Calculated results with some random noise added

silicon, -1 state of interstitially diffusing B by approximate r2SCAN => kinetic barrier to long-range diffusion (in all three dimensions) 0.99 eV
wurtzite GaN, Li substituting for Ga by approximate HSE06 => position of the +1/0 level above the VBM 0.21 eV
α-Al2O3, N_O substitution next to Zn at an Al site by approximate HSE06 (remark: the host may rearrange around N_O–Zn_Al(+3)) => +3/+2 thermodynamic level below the CBM 7.75 eV
fcc Cu, Re_Cu + V_Cu complex by approximate r2SCAN (remark: The lowest form has the vacancy as far from the guest as the definition allows, so they may repel, and be kept together only by the definition) => migration enthalpy (in all three dimensions) 1.64 eV
HfO2 (P21/c), -3 state of Ta on Hf moving with a neighbouring V_Hf, monoclinic by approximate r2SCAN => migration barrier (along [0 0 1]) 3.42 eV
4H-SiC (P63mc), F atom at an interstitial site beside a Ti_Si substitution by approximate HSE06 => transition level above valence band (+1/-1) 1.28 eV
HfZrO4 (Pc), substitutional Mg on the Hf site as a nearest neighbour of one Sc atom in place of a host Hf atom, an ordered alloy by approximate HSE06 => complex binding energy with E_F at mid-gap -0.28 eV
monoclinic ZrO2, La occupying one Zr site paired with F at an interstitial site at nearest-neighbour distance by approximate HSE06 (remark: La_Zr–F_i(+1) can rearrange into a lower defect; the host may rearrange around La_Zr–F_i(+1); a lower state of La_Zr–F_i(+1) may be missing; F_i(+1) can rearrange into a lower defect; F_i can rearrange into a lower defect) => binding energy associated with La_Zr(0) + F_i(+1) → La_Zr–F_i(+1) 2.24 eV
InGaAs2 (P-4m2), P interstitial in the +1 charge state, ordered zinc-blende by approximate r2SCAN => migration barrier (within the (0 0 1) plane) 1.3 eV
rock-salt MgO, B in place of one Mg atom paired with Sc on the Mg site by approximate HSE06 => reaction energy gain for B_Mg(-1) + Sc_Mg(+1) → B_Mg–Sc_Mg(0) 0.84 eV
cubic Sc2O3 (Ia-3), vacancy of O next to a vacancy of O by approximate HSE06 => 0/-1 ionization level above the VBM 5.47 eV
Y2O3, Sb(i) in the +5 charge state, bixbyite by approximate HSE06 (remark: r2SCAN's barrier changed by -0.42 eV from the smaller supercell to the larger, so it may not be converged in the cell's size; In r2SCAN a form with the displaced host atom further from the guest, or the host further rearranged, lies up to 0.3 eV below the lowest compact form) => activation energy for migration (in all three dimensions) 1.81 eV
α-quartz SiO2, nearest-neighbor pair of a missing oxygen atom and arsenic on the silicon site by approximate HSE06 (remark: at or just beyond a band edge in HSE06) => transition level above valence band (-1/-2) 7.67 eV
SiGe, ordered as zinc blende (the real alloy is random), As in place of one Si atom next to Ga in place of one Si atom by approximate HSE06 (remark: As_Si–Ga_Si(0) can rearrange into a lower defect) => binding energy in the neutral charge state 1.73 eV
zinc-blende InP (F-43m), 1NN complex of the V_In defect with the P-on-In substitution by approximate HSE06 (remark: P_In–v_In can rearrange into a lower defect) => 0/-1 thermodynamic level (from VBM) 0.57 eV
CaF2 (Fm-3m), nearest-neighbour configuration of a vacant Ca site and one F atom in an interstitial position by approximate HSE06 (remark: the host may rearrange around v_Ca–F_i(+2); the host may rearrange around v_Ca(+1); a lower state of v_Ca(+1) may be missing; the host may rearrange around F_i(+1)) => binding energy of the +2 complex 0.7 eV
β-Ga2O3, Sn on Ga's site next to Ti on Ga's site by approximate HSE06 => defect-pair binding energy for Sn_Ga(+1) + Ti_Ga(0) → Sn_Ga–Ti_Ga(+1) 0.35 eV
hexagonal La2O3, extra, interstitial O atom beside a Zr atom occupying a La site by approximate HSE06 (remark: the host may rearrange around O_i(+2)) => complex binding energy with E_F at the host's own trapped hole's level -0.51 eV
bulk 2H-MoS2, Se replacing a S atom paired with interstitial H by approximate HSE06 => transition level above valence band (+1/0) 0.92 eV
ZnTe (F-43m), In on Zn moving with a neighbouring V_Zn with charge -1, zinc-blende by approximate r2SCAN => energy barrier for diffusion (excluding formation) (in all three dimensions) 1.79 eV
crystalline InGaZnO4, with Ga and Zn ordered in rows, Ga substituting for Zn immediately neighbouring a single Sn atom replacing In by approximate HSE06 => binding energy (positive if they attract) (between neutral defects) -0.4 eV
ZrSiO4 (I41/amd), complex of phosphorus replacing a silicon atom and phosphorus in place of one silicon atom by approximate HSE06 => ε(+2/0) referenced to the valence band edge 5.21 eV
hafnon, HfSiO4, nearest-neighbor pair of a V_Si vacancy and P at a Si site by approximate HSE06 (remark: P_Si–v_Si(+1) can rearrange into a lower defect; P_Si–v_Si can rearrange into a lower defect; v_Si(0) can rearrange into a lower defect; v_Si can rearrange into a lower defect) => pair binding energy (P_Si(+1) + v_Si(0) → P_Si–v_Si(+1)) -0.34 eV